ML-HSE06 gives Fe9Ni8Te4 (Cmm2) an estimated band-gap energy of 0.00 eV.
ML-HSE06 predicts that MgCuP (P-62m, no. 189) has an estimated band-gap energy of 0.05 eV.
ML-G0W0 with spin-orbit coupling gives RaMgAg4SnS6 (I41/amd, no. 141) an estimated band-gap energy of 1.55 eV.
ML-HSE06 predicts that Li12Ti2RuO15 (Pbcn, no. 60) has an estimated band-gap energy of 2.03 eV.
ML-HSE06 gives BaScNi2P2 (Pmmm, no. 47) an estimated band-gap energy of 0.00 eV.
ML-HSE06 predicts that Cd(NH3)2I2 (C2/m, no. 12) has an estimated band-gap energy of 3.82 eV.
ML-GW (G0W0@r2SCAN) gives CsSmS2 (P63/mmc, no. 194) (remark: 4f levels left out) an estimated band-gap energy of 3.79 eV.
ML-DD-RSH-CAM with spin-orbit coupling gives LaInGa2O6 (P63/m, no. 176) an estimated band-gap energy of 5.75 eV.
ML-GW (G0W0@r2SCAN) gives RbMgZnCl5 (C2/c, no. 15) an estimated band-gap energy of 7.67 eV.
ML-HSE06 gives Be4AlAsSe4 (R3m, no. 160) an estimated band-gap energy of 2.72 eV.
ML-HSE06 gives Na5CoH8 (Cmmm, no. 65) an estimated band-gap energy of 3.76 eV.
ML-PBE0 gives Cs5TaO5 (C2/m, no. 12) an estimated band-gap energy of 3.80 eV.
ML-HSE06 gives Zn3BeTe4 (I-42m, no. 121) an estimated band-gap energy of 2.74 eV.
ML-GW (G0W0@HSE06) gives CaTi4O8 (P-1, no. 2) an estimated band-gap energy of 1.87 eV.
ML-HSE06 gives SbGaS2 (Cmcm) an estimated band-gap energy of 0.04 eV.
ML-HSE06 gives CaMnCuSb2 (I-4m2) an estimated band-gap energy of 0.00 eV.
ML-HSE06+D3 predicts that Cs2KNaW2S8 (Pmc21) has an estimated band-gap energy of 2.65 eV.
ML-HSE06 gives B(N2H4)(PO4) (Pccn, no. 56) an estimated band-gap energy of 7.65 eV.
ML-HSE06 gives Ca2MnScO6 (P21/c, no. 14) an estimated band-gap energy of 0.00 eV.
ML-GW (G0W0@r2SCAN) predicts that Mg15Zn4Te3Se12S4 (P-1, no. 2) has an estimated band-gap energy of 3.53 eV.
ML-HSE06 gives KCeAuSe3 (C2/c, no. 15) an estimated band-gap energy of 1.30 eV.
ML-HSE06 gives Si3B22C4 (Cm, no. 8) an estimated band-gap energy of 2.70 eV.
ML-HSE06 gives Ti7Zn8Si2Ag16O34 (P1, no. 1) an estimated band-gap energy of 2.20 eV.
ML-HSE06 predicts that W2GaN (P63/mmc, no. 194) has an estimated band-gap energy of 0.00 eV.
ML-HSE06 predicts that C9F14N2O2S (P-1) has an estimated band-gap energy of 4.34 eV.
ML-HSE06 predicts that Li16Fe8AlTl7O32 (C2, no. 5) has an estimated band-gap energy of 2.63 eV.
ML-HSE06 gives GeS2F12 (Pnnm, no. 58) an estimated band-gap energy of 7.12 eV.
ML-HSE06 predicts that CuNb3O8 (C2/m, no. 12) has an estimated band-gap energy of 1.73 eV.
ML-HSE06 gives LiBa3Ti5Ta3O21 (Cmc21, no. 36) an estimated band-gap energy of 3.86 eV.
ML-HSE06 predicts that MnH2SeS (P-62m, no. 189) has an estimated band-gap energy of 1.23 eV.
ML-HSE06 gives Zn11CoIn24 (P1, no. 1) an estimated band-gap energy of 0.00 eV.
ML-HSE06 predicts that Na2CuAl4Ti8O24 (C2/m) has an estimated band-gap energy of 3.45 eV.